These calculated values have been blurred a little, so none is exact.

Density functional theory with approximate r2SCAN+rVV10 with HSE06 band edges puts the conduction offset (film less substrate) for a Cu3AsS4(110) (Pmn21)/scandium nitride (100) (Fm-3m) junction at -0.70 eV.
The conduction offset (film less substrate) for a lanthanum aluminate (100) (Pm-3m)/barium oxide (100) (Fm-3m) junction, according to approximate r2SCAN+rVV10 with HSE06 band edges, is about 1.4 eV.
In the case of P-4m2 AlGaAs2(001) [zincblende (100)] on I-4 Cu2ZnSnSe4(100), the conduction offset (film less substrate) from approximate r2SCAN+rVV10 with HSE06 band edges is about 1.3 eV.
Note on an yttrium oxyfluoride (0001) (R-3m)/yttrium disilicate (110) (C2/m) junction: conduction offset (film less substrate) with approximate r2SCAN+rVV10 with HSE06 band edges is 0.7 eV.
Result for a bismuth oxyselenide (101) (I4/mmm)/barium orthoplumbate (001) (I4/mmm) junction, approximate r2SCAN+rVV10 with HSE06 band edges level, conduction offset (film less substrate): about -0.17 eV.
For the conduction offset (film less substrate) for a gallium nitride (100) (F-43m)/lead polonide (100) (Fm-3m) junction, the approximate r2SCAN+rVV10 with HSE06 band edges value is 1.24 eV.
For a system consisting of a germanium dioxide (110) (P42/mnm)/AlGaAs2(100) (P-4m2) [zincblende (110)] junction, the approximate r2SCAN+rVV10 with HSE06 band edges conduction offset (film less substrate) is about 0.06 eV.
[approximate r2SCAN+rVV10 with HSE06 band edges] The conduction offset (film less substrate) for P63/mmc WS2(0001) on Fm-3m LiI(111) is -4.1 eV.
Modelling an actinium bromide (11-20) (P63/m)/Ca4As2O(001) (I4/mmm) junction with approximate r2SCAN+rVV10 with HSE06 band edges, one finds that the conduction offset (film less substrate) is about -0.40 eV.
Using approximate r2SCAN+rVV10 with HSE06 band edges, we find that the conduction offset (film less substrate) for a boron nitride (110) (F-43m)/silver indium telluride (110) (I-42d) junction is about 2.96 eV.
Checked the approximate r2SCAN+rVV10 with HSE06 band edges conduction offset (film less substrate) for a Ba3Nb2O8(0001) (R-3m)/calcium carbonate (0001) (R-3c) junction and got about -1.37 eV.
Applied to an yttrium fluoride (010) (Pnma)/SiC2N4(100) (Pn-3m) junction, approximate r2SCAN+rVV10 with HSE06 band edges gives the conduction offset (film less substrate) as 0.70 eV.
The entry for a lanthanum oxyorthosilicate (10-1) (P21/c)/lanthanum nitride (100) (Fm-3m) junction records the approximate r2SCAN+rVV10 with HSE06 band edges conduction offset (film less substrate) as about 2.7 eV.
Entry for a tungsten disulfide (0001) (P63/mmc)/niobium pentoxide (100) (C2/c) junction: approximate r2SCAN+rVV10 with HSE06 band edges conduction offset (film less substrate) = 0.41 eV.
As for a strontium zirconate (100) (Pm-3m)/potassium bromide (100) (Fm-3m) junction, the conduction offset (film less substrate) with approximate r2SCAN+rVV10 with HSE06 band edges comes out at about -0.2 eV.
